Calculated results with some random noise added

θ-Al₂O₃ [C2/m, No. 12], migration of the Br interstitial, singly negative by approximate r²SCAN (remark: In r2SCAN a form with the displaced host atom further from the guest, or the host further rearranged, lies up to 0.5 eV below the lowest compact form) → migration barrier along [0 1 0] 1.69 eV
4H-SiC [P63mc], S on C's site next to a vacancy of C by approximate HSE06 → binding energy of the complex (positive means attraction) for neutral defects 3.51 eV
monoclinic HfO₂ [P2₁/c, No. 14], pair made of a Ca dopant on a Hf site and an O vacancy by approximate HSE06 (remark: the host may rearrange around Ca_Hf–v_O(+2); a lower state of Ca_Hf–v_O(+2) may be missing; the host may rearrange around Ca_Hf(0)) → binding energy of the complex (positive means attraction) for Fermi level at the host's own trapped hole's level 1.03 eV
ZnSe [F-43m], Hf migration by the interstitial mechanism, zinc-blende, charge +2 by approximate r²SCAN → ΔEm for 3D migration 0.54 eV
rutile GeO₂, pair made of an As dopant on a Ge site and an O vacancy by approximate HSE06 → E(3+/+) - E_VBM 1.81 eV
Si, pair made of substitutional C and N at an interstitial site by approximate HSE06 → binding energy of the complex (positive means attraction) for (C_Si–Nᵢ) (q = 0) formed from C_Si (q = 0) + Nᵢ (q = 0) 1.07 eV
ordered Hf₀.₅Zr₀.₅O₂ [Pc, No. 7], pair made of a Ga dopant on a Hf site and an O vacancy, compositionally ordered alloy by approximate HSE06 (remark: some electrons of Ga_Hf(-3) may be the host's own; the host may rearrange around Ga_Hf(-3)) → binding energy of the complex (positive means attraction) for Fermi level at the conduction band minimum 0.67 eV
α-SnO [P4/nmm], Ga on Sn's site next to K on Sn's site by approximate HSE06 → binding energy of the complex (positive means attraction) for Fermi level at the valence band maximum 0.61 eV